Estimates for ideal, clean interfaces

orthorhombic ZrPtGe(100)/bcc W(111) stack by ML-estimated r2SCAN+rVV10 → W_sep 4.17 J m-2
hexagonal Na₃As(0001)/cubic TiCoSb(110) stack by ML-estimated r2SCAN+rVV10 → W_sep 0.95 J m-2
Fm-3m TiN(100) on Pm-3m RuAl(110) by ML-estimated r2SCAN+rVV10 → W_sep 2.77 J m-2
cubic YZn(110)/α-Pt₂Si(101) stack by ML-estimated r2SCAN+rVV10 → W_sep 3.37 J m-2
cubic BP(110)/monoclinic Cu₂GeSe₃(010) stack by ML-estimated r2SCAN+rVV10 → W_sep 1.32 J m-2
trigonal La₂O₃(0001)/hexagonal ZnS(0001)A [4H polytype] stack by ML-estimated r2SCAN+rVV10 → W_sep 0.4 J m-2
monoclinic Y₂MoO₆(100)/tetragonal SrWO₄(001) stack by ML-estimated r2SCAN+rVV10 → W_sep 1.17 J m-2
Cmcm NbB(001) on Im-3m Nb(110) by ML-estimated r2SCAN+rVV10 → W_sep 4.44 J m-2
cubic Pd₃Sn(110)/fcc Pt(100) stack by ML-estimated r2SCAN+rVV10 → W_sep 3.65 J m-2
δ-Ni₂Si(100)/cubic HfO₂(110) stack by ML-estimated r2SCAN+rVV10 (remark: this method failed a lab check: work of separation) → W_sep 1.76 J m-2
fcc Pt(100)/kesterite Cu₂ZnGeTe₄(001) stack by ML-estimated r2SCAN+rVV10 (remark: this method failed a lab check: work of separation) → W_sep 2.55 J m-2
Fd-3m LaRu2(100) on Fd-3m Si(100) by ML-estimated r2SCAN+rVV10 (remark: this method failed a lab check: work of separation) → W_sep 3.48 J m-2
D022 NbGa₃(001)/orthorhombic InI(010) stack by ML-estimated r2SCAN+rVV10 (remark: this method failed a lab check: work of separation) → W_sep 0.84 J m-2
P63/mmc Ta2AlC(0001) on P-43m Cu3VSe4(110) by ML-estimated r2SCAN+rVV10 (remark: this method failed a lab check: work of separation) → W_sep 2.16 J m-2
tetragonal LaCuOS(001)/cubic CdS(110) stack by ML-estimated r2SCAN+rVV10 → W_sep 0.83 J m-2
cubic La(100)/bcc Mo(110) stack by ML-estimated r2SCAN+rVV10 → W_sep 3.02 J m-2
Pm-3m AuZn(111) on P63/mmc WSe2(0001) by ML-estimated r2SCAN+rVV10 (remark: this method failed a lab check: work of separation) → W_sep 0.59 J m-2
Fd-3m NdMg2(100) on C2/m Ga4GeO8(001) by ML-estimated r2SCAN+rVV10 (remark: this method failed a lab check: work of separation) → W_sep 2.87 J m-2
orthorhombic Cu₃Sn(100)/hexagonal LiO(0001) stack by ML-estimated r2SCAN+rVV10 (remark: this method failed a lab check: work of separation) → W_sep 0.99 J m-2
body-centered tetragonal In(101)/cubic BaS(100) stack by ML-estimated r2SCAN+rVV10 (remark: this method failed a lab check: work of separation) → W_sep 0.56 J m-2
cubic PrB₆(111)/trigonal Ni₂In₃(101̄0) stack by ML-estimated r2SCAN+rVV10 → W_sep 1.85 J m-2
Fm-3m Rb2PtCl6(111) on R-3m RbSmO2(0001) by ML-estimated r2SCAN+rVV10 → W_sep 0.52 J m-2
orthorhombic NiSi(001)/trigonal SrZn₂P₂(101̄1) stack by ML-estimated r2SCAN+rVV10 (remark: this method failed a lab check: work of separation) → W_sep 1.45 J m-2
Al(001) on LaGaO3(100) (orthorhombic perovskite structure) by ML-estimated r2SCAN+rVV10 (remark: this method failed a lab check: a work of adhesion's change between two substrates) → W_sep 1.57 J m-2